ML-r2SCAN+rVV10 gives the (212) surface of Tc4Os3Al (P4/mmm) a surface energy of 3.30 J/m².
ML-r2SCAN+rVV10 gives a cubic Rh(111)/cubic Cu$_2$O(110) junction (remark: this method failed a lab check) a work of separation (WoS) of 2.36 J/m².
ML-r2SCAN+rVV10 predicts that amorphous Te47Ba29Hf22Ti2 oxynitride with 14% N (remark: a learned potential made the glass) has a density ρ of 5.98 g/cc.
ML-DFT-r2SCAN gives Ti$_4$O$_5$N$_2$ (#108) (remark: without LO-TO splitting) a maximum zone-center phonon frequency (no LO-TO splitting) of 849 1/cm.
ML-DFT-r2SCAN gives OsP$_2$ (#84) (temperature: 300) a κ$_L$ (avg., isotopically pure, 300 K, r2SCAN-BTE) of 38 W/mK.
ML-DFT-HSE06 gives Al$_3$MgBa$_2$C$_3$O$_9$N$_3$ (#146) (remark: without LO-TO splitting) a maximum zone-center phonon frequency (no LO-TO splitting) of 1629 1/cm.
ML-HSE06+SOC gives ZnS$_{0.1875}$Se$_{0.8125}$/Si$_{0.40625}$Ge$_{0.59375}$ on a (110) Ge substrate (remark: this method failed a lab check) an E$_v$(ZnS$_{0.1875}$Se$_{0.8125}$) - E$_v$(Si$_{0.40625}$Ge$_{0.59375}$) of -1.37 eV.
ML-DFT-r2SCAN predicts that TaHfSi$_2$AsSe (#99) has a modulus of rigidity (G) of 89 GPa.
ML-DFT-r2SCAN gives RuNi$_2$W (#119) an unscreened plasma frequency of 4.51 eV.
ML-r2SCAN+rVV10 gives a Ca(001)/YF$_3$(010) stack (remark: this method failed a lab check) an interfacial cleavage energy of 0.49 J/m².
ML-DFT-r2SCAN predicts that Sc and Ti on each other's sites in Sc5TiC6 (C2/m) (charge: 0) has a formation energy of a close antisite pair of -0.21 eV.
ML-r2SCAN+rVV10 with HSE06 band edges predicts that a hexagonal Ti(0001)/tetragonal ZnAl$_2$Se$_4$(100) stack (remark: this method failed a lab check) has a Schottky barrier Φ$_n$ of 1.55 eV.